Properties predicted by machine learning

Task: estimate the ML-r2SCAN+rVV10 result for the (1-11) surface of Cs6Ba3Sb3Pd5 in P1.
Answer: workfunction 2.06 eV

Q: What does ML-r2SCAN+rVV10 give for HfN(110) with an AgMg(110) overlayer (remark: this method failed a lab check)?
A: The work of separation is 2.46 J m⁻².

Q: What does ML-r2SCAN+U give for lutetium borate (LuBO3) in Pnma?
A: The m_e* is 0.66 m₀.

Task: estimate the ML-r2SCAN+rVV10 result for C11H21O2P in P-1.
Answer: m_e* 4.9 m₀

Q: What does ML-RPBE give for Fe2Co2Zn(01-15) surface in R-3m?
A: The O adsorption energy (RPBE) is -0.45 eV.

Task: estimate the ML-r2SCAN result for the neutral V_H defect in CaZn2Ti2O7·H2O in Aea2 (at the H-rich extreme).
Answer: defect formation energy 2.41 eV

Q: What does ML-DD-RSH-CAM give for the Ge_As defect in Al3GaGe4As8 in P-3m1 (remark: further charges may be stable)?
A: The (0/+1) charge transition level above the VBM is 0.01 eV.

Q: What does ML-r2SCAN+rVV10 give for a-Ga20Ge7Te11S62 (remark: a learned potential made the glass)?
A: The density (d) is 3.34 g cm⁻³.

Q: What does ML-r2SCAN+rVV10 give for the neutral V_Se defect in CuLaMo6Se6I2 in P1 (at the Se-rich extreme)?
A: The defect formation energy is 3.34 eV.

Task: estimate the ML-r2SCAN result for Li5CdBrCl6 in P2.
Answer: predicted electronic band gap 4.61 eV

Task: estimate the ML-r2SCAN+rVV10 with HSE06 band edges result for the Ta_W defect in W3Te2Se4 in P-6m2 (remark: further charges may be stable).
Answer: (-1/0) charge transition level above the VBM 0.10 eV

Q: What does ML-r2SCAN give for the 4H-SiC(0001)/AuSb2 interface?
A: The energy per unit interface area is 1.70 J m⁻².

Task: estimate the ML-r2SCAN, quasi-harmonic to first order result for Fe5Al4Sn in P4/mmm.
Answer: mean linear thermal expansion coefficient at room temperature from r2SCAN 12.6 ×10⁻⁶ K⁻¹

Task: estimate the ML-r2SCAN result for CaIrZn(1 1 0) surface in Imma.
Answer: E_ad of H using r²SCAN -0.90 eV

Task: estimate the ML-r2SCAN result for ThAg3 in Pm-3n.
Answer: shear modulus μ 26.8 GPa

Task: estimate the ML-r2SCAN result for YCu2Sb2 in Cmcm.
Answer: shear modulus μ 41.1 GPa

Task: estimate the ML-r2SCAN on a learned potential's paths result for La migration by the interstitial mechanism in La5Ta2O12 in C2/m (charge: 3, path: the easiest).
Answer: migration barrier E_m 2.10 eV

Q: What does ML-r2SCAN+U give for SrNb3O7 in Pnma (calculated at 300 K)?
A: The monoisotopic lattice thermal conductivity is 3.9 W m-1 K-1.

Q: What does ML-HSE06 give for Pt15PdSe16 in Fmm2?
A: The predicted electronic band gap is 0.89 eV.

Q: What does ML-r2SCAN give for Rb2BaNb2O7 in Fmm2?
A: The ΔE_f is -2.87 eV atom⁻¹.

Q: What does ML-r2SCAN with HSE06 band edges give for the c-BN(110)/PdSb interface (remark: this method failed a lab check)?
A: The electron Schottky barrier is 2.62 eV.

Task: estimate the ML-r2SCAN, quasi-harmonic to first order result for Be11Zn6Si6Ni9O38 in R3.
Answer: mean linear thermal expansion coefficient at room temperature from r2SCAN 4.4 ×10⁻⁶ K⁻¹

Task: estimate the ML-HSE06 result for Ta5NbPd4Zn2Al4Sb2 in C2.
Answer: predicted electronic band gap 0.65 eV

Task: estimate the ML-r2SCAN+rVV10 result for LaBiSb in P4/nmm.
Answer: bulk modulus 57 GPa

Task: estimate the ML-r2SCAN result for Mg2InAsN4(0 1 0) surface in Pmn2_1.
Answer: E_vac − E_VBM 4.77 eV

Q: What does ML-r2SCAN give for a dilute F impurity in palladium (Pd) in Fm-3m?
A: The solution energy relative to the elemental solute is 0.16 eV.

Q: What does ML-r2SCAN give for HfMnGe(1 1 4) surface in I-4m2?
A: The specific surface energy is 1.87 J m⁻².

Q: What does ML-r2SCAN+rVV10, averaged at 300 K give for gallium vanadate (GaVO4) in C222_1?
A: The mean hole effective mass m_h* is 4.3 m₀.

Task: estimate the ML-r2SCAN+rVV10 with HSE06 band edges result for the Ag_Cd defect in CsYCdSe3 in Cmcm (under the most favorable growth conditions for the defect) (remark: further charges may be stable).
Answer: formation energy (E_F = E_g/2) -0.23 eV

Q: What does ML-r2SCAN+rVV10 give for amorphous 43HfO2·43SiO2·14ZrO2 (remark: a learned potential made the glass)?
A: The energy of formation ΔE_f is -3.36 eV atom⁻¹.

Task: estimate the ML-r2SCAN+rVV10 result for TiSi(210) with a Co(0001) overlayer (remark: this method failed a lab check).
Answer: work of separation 3.69 J m⁻²

Q: What does ML-r2SCAN give for the H-terminated diamond(100)/Pd3B interface?
A: The energy per unit interface area is 1.60 J m⁻².